Surrogate-model predictions for possibly hypothetical materials:

VPtTmO6 in No. 149 was studied in ML-r2SCAN, where its bulk modulus K equals 179 GPa. Within ML-r2SCAN and r2SCAN+rVV10, RbSmS2 in R-3m is found to have a high-frequency dielectric constant ε_∞ of 4.55. Within ML-r2SCAN+rVV10, a film of bcc tungsten(110) on tantalum digermanide (0001) (remark: this method failed a lab check) is found to have a W_sep of 4.92 J/m^2. The point defect Te_Br in SrTl2Br4 in No. 12 was studied in ML-DD-RSH-CAM (remark: further charges may be stable), where its (0/-1) charge transition level above the VBM equals 1.98 eV. Within ML-PBEsol, AlZr4B2 (023) in No. 63 is found to have a γ_surf of 2.09 J/m^2. Within ML-r2SCAN+rVV10, two-layer GeSeO3 (remark: this method failed a lab check) is found to have a work of separation W_sep of 0.323 J/m^2. Within ML-r2SCAN, Pd5Te4 (100) in No. 5 is found to have an E_vac − E_F of 4.86 eV. BiDy15O24 in No. 146 was studied in ML-r2SCAN, where its bulk modulus K equals 150 GPa. Within ML-r2SCAN, the interchange of one Mg atom and one Au atom in MgAu2 in No. 62 (charge: 0) is found to have an E_f (close antisite pair) of 0.87 eV. Within ML-r2SCAN, TaYMg2N4 in No. 31 (300 K) is found to have a κ_lat without phonon-isotope scattering of 22.1 W/(m K). The point defect O_S in TiS2 in No. 166 (Δμ at the growth limit of lowest defect ΔH_f) was studied in ML-r2SCAN+rVV10 with HSE06 band edges (remark: further charges may be stable), where its defect formation energy at mid-gap equals 0.55 eV. SnMg5K2O8 in No. 166 was studied in ML-r2SCAN+rVV10, where its average electron effective mass equals 0.45 mₑ. Within ML-r2SCAN with HSE06 band edges, the point defect Si_P in ordered In0.25Al0.75P in No. 215 (Δμ at the growth limit of lowest defect ΔH_f) (remark: further charges may be stable) is found to have a defect formation energy at mid-gap of 1.43 eV. Within ML-r2SCAN, BiFrO3 in No. 148 (300 K) is found to have a κ_lat without phonon-isotope scattering of 2.10 W/(m K). GaMg6LiTe8 in No. 216 was studied in ML-r2SCAN+rVV10, where its average electron effective mass equals 0.229 mₑ. Within ML-r2SCAN, V2ZnSr2O8 in No. 14 is found to have a hole effective mass m_p* of 10.7 mₑ.